* LaGeSb in Cmcm: ML-r2SCAN meta-GGA LSPR quality factor −ε′/ε″ (λ = 633 nm) 0.05
* Sc3Ir2Ni in P4/mmm: ML-r2SCAN meta-GGA LSPR quality factor −ε′/ε″ (λ = 633 nm) 0.51